Estimates, from a fitted model

Table. ML-estimated bulk modulus [GPa].
B10Dy2O21W, 86
Co7Sn, 167
CeCo0.9Ni0.1In5, 77
O4Ta2Zr, 211
Co3Ge, 192
Al0.55Ga0.45PO4, 33.1
monoclinic GdN3O9 (P21/c), 32.2
PTaCr2O8, 135
As2ClEuN2O3, 45.6
Mn2.43Fe0.47Sr0.0036Ca0.1164Al1.98Si3O12, 178
MgMo2Na2O6, 120
BrNi, 26.5
SSb2, 38.7
Mn3.91Fe9.09, 136
B3O8Tc, 29.2
MoO4W, 246